# Neural-network predictions (not simulated directly)

Y8CAs3S3 (R-3m) / ML-r²SCAN / bulk modulus: 83 GPa
Ga2Zn3O6 (P21/m) / ML-r²SCAN / bulk modulus: 131 GPa
Ho4RhMg5 (P4/mmm) / ML-r²SCAN / bulk modulus: 52 GPa
IrPtNb (P-6m2) / ML-r²SCAN / bulk modulus: 277 GPa
Ag3Y5 (R-3m) / ML-r²SCAN / bulk modulus: 57 GPa
Zn2ScPt (P4/mmm) / ML-r²SCAN / bulk modulus: 126 GPa
YAs2P3 (P21/m) / ML-r²SCAN / bulk modulus: 57 GPa
Ga2IrCo (P21/m) / ML-r²SCAN / bulk modulus: 194 GPa